These calculated values have been blurred a little, so none is exact.

According to approximate DFT-HSE06, the 3D migration barrier for Al migration by the interstitial mechanism in Sc2O3 (Ia-3, bixbyite, charge +3) equals 1.69 eV.
Question: For a Σ5(310) grain boundary in Mo with S in hole 1 and S in hole 3, what is the grain boundary segregation energy per defect in approximate HSE06 (Ansatz, on a learned potential's structure, mesh ang: 24)? Answer: about -2.7 eV.
Approximate DFT-HSE06 puts the metastable trap level E_t − E_v (-1/-2) for the La_Hf-Mg_Hf complex in monoclinic hafnia (remark: the host may rearrange around La_Hf–Mg_Hf(-1)) at about 1.87 eV.
We consider the HfNCl/BiITe vdW heterojunction, for which the approximate r²SCAN+rVV10 with HSE06 band edges band offset CBM(HfNCl) − CBM(BiITe) is 0.37 eV.
In this work, the trap depth E_c − E_t (+2/+1) for B on Mg's site next to a vacancy of Mg in MgO (Fm-3m) at the approximate DFT-HSE06 level is 6.24 eV.
The approximate PBE0 functional places the metastable trap level E_t − E_v (+1/0) for the Hf_Zr-O_i complex in monoclinic zirconium dioxide at about 1.31 eV.
For reference, the approximate DFT-HSE06 ΔE_seg (Si0.5Ge0.5 bulk → interface) for a substitutional Bi impurity (Ge or Si site) at the Si0.5Ge0.5-on-Si(111) interface (at a coverage of 1.95 × 10¹⁴ atoms cm⁻²) (remark: the alloy is an ordered stand-in) is -0.03 eV.
We consider the PtSSe/MoS2 vdW heterojunction, for which the approximate r²SCAN+rVV10 with HSE06 band edges band offset CBM(PtSSe) − CBM(MoS2) is 0.3 eV.
Method: approximate DFT-HSE06; property: 3D migration barrier; structure: As migration by the interstitial mechanism in LiTaO3 (R3c, rhombohedral, charge +3); value: 3.20 eV.
The approximate DFT-r2SCAN result for the segregation energy from bulk Si of interstitial Br at the Si/Si0.75Ge0.25(001) interface (at a coverage of 0.83 × 10¹⁴ atoms cm⁻²) (remark: the alloy is an ordered stand-in) is about -0.07 eV.
Next is the Ag_Zn-V_O complex in zinc oxide (ZnO), where approximate PBE0 puts the complex binding energy (positive means attraction) for (Ag_Zn–V_O)[+1] from Ag_Zn[-1] + V_O[+2] at 2.1 eV.
If approximate DFT-r2SCAN is used for the In_Si-Sb_Si complex in silicon (Si), the resulting lowest total energy found for defects 3.85 Å apart minus that of the nearest pair in the 0 charge state is about 0.3 eV.
The value we adopt for the approximate HSE06 with spin–orbit coupling band offset VBM(GaAs) − VBM(Al0.625Ga0.375As0.5625P0.4375) of the interface of GaAs with Al0.625Ga0.375As0.5625P0.4375 grown on GaAs(001) is about 0.6 eV.
The table lists the approximate DFT-HSE06 complex binding energy (positive means attraction) for p-type limit, E_F = E_v for the Ga_Zn-In_Zn complex in zinc oxide (ZnO) as -0.78 eV.
Question: For Al in place of Ge or Si at the interface of Si0.75Ge0.25 on Si(001) (1.69×10¹⁴ per cm²) (remark: the alloy is an ordered stand-in), what is the segregation energy from bulk Si in approximate DFT-r2SCAN? Answer: -0.2 eV.
